Neural-network predictions for materials that may not exist (not first-principles results):

ML-r2SCAN+rVV10 run on monolayer arsenene on Tl(10-10) finished: unrelaxed work of separation = 0.42 J/m²
ML-r2SCAN meta-GGA run on PdAs2 on GaAs(110) finished: interface energy = 0.99 J/m²
ML-r2SCAN+rVV10 run on TeCO4 (P1, #1) finished: formation energy = -1.27 eV/atom
ML-r2SCAN meta-GGA run on (0001) Sc2Mn3Si surface (P6_3/mmc, #194) finished: work function = 3.13 eV
ML-r2SCAN meta-GGA run on ZrNi2Rh (Cmcm), (041) surface finished: work function = 4.27 eV
ML-r2SCAN+rVV10 run on CsCu3HfSe4 (P-4b2, #117) finished: mean electron effective mass = 0.46 m_e
ML-r2SCAN+D3 run on glassy Se-Ge-As-Si (29 at.% Ge, 12 at.% As and 6 at.% Si, balance Se) (remark: a learned potential made the glass) finished: formation energy = -0.15 eV/atom
ML-r2SCAN meta-GGA run on amorphous SiO2/HfO2 with a mixed-oxide dipole layer (50% In, 50% Lu, 10.9×10¹⁴ cations/cm²) (remark: a learned potential made the glass; this method failed a lab check; the HfO2 is largely crystalline) finished: threshold shift = -0.171 V
ML-r2SCAN meta-GGA run on Ce2Rh2Ga (Cmce, #64) finished: plasma frequency = 2.05 eV
ML-r2SCAN meta-GGA run on CaPdO3 (P6_3mc, #186) finished: hole mass = 3.14 m_e
ML-r2SCAN with HSE06 band edges run on VPd2/Si (100) contact (remark: this method failed a lab check) finished: electron barrier = 0.61 eV
ML-r2SCAN meta-GGA run on Al, dilute solid solution of selenium finished: heat of solution from its element = 1.04 eV